Surrogate-model predictions

With ML-HSE06, we obtain for a zirconium substitutional on hafnium paired with a vanadium interstitial in monoclinic hafnium dioxide (remark: shallow levels aren't counted) a charge-state transition level (3+/2+) referenced to the VBM of 2.46 eV.